Surrogate-model predictions

We ran surrogate HSE06 on Ga on O's site next to P on O's site in α-Al2O3 (space group R-3c) (remark: shallow levels aren't counted) and found that its transition level for +1/0 relative to the VBM is 3.53 eV.
When the nearest-neighbour pair of the C interstitial and a single Ta atom replacing In in bixbyite In2O3 (space group Ia-3) is calculated with ML-predicted HSE06, the neutral complex dissociation energy is 0.9 eV.
We ran estimated r2SCAN on migration of interstitial Mn in Si (space group Fd-3m) (diamond-cubic, charge -1) and found that its migration enthalpy is 0.72 eV.
We ran surrogate HSE on Pd on Si's site next to interstitial vanadium (V, which isn't a vacancy) in 4H-SiC (space group P63mc) (remark: shallow levels aren't counted) and found that its (+2/+1) thermodynamic transition level below the conduction band edge is 2.66 eV.